ML estimates for known or invented materials (not simulated directly).

ML-r²SCAN run on triclinic AuPaCl6 in P-1 finished: electronic part of the relative permittivity at the r²SCAN level = 3.5
an ML model of a dielectric-dependent hybrid with spin–orbit coupling run on La0.5Y0.5Al0.5Ga0.5O3/La0.5Y0.5ScO3 heterostructure, (001) orientation, at the in-plane lattice constant of SrTiO3 (remark: this method failed a lab check) finished: valence-band edge of La0.5Y0.5Al0.5Ga0.5O3 above that of La0.5Y0.5ScO3 = -0.2 eV